{"compound": "Ta5WMo4", "space_group": "P21212", "method": "ML-r2SCAN", "heat of formation [eV per atom]": -0.2}
{"compound": "LiTl2SnSe4", "space_group": "I-4", "method": "ML-r2SCAN+rVV10", "remark": "without LO-TO splitting", "top zone-centre optical mode [cm-1]": 313}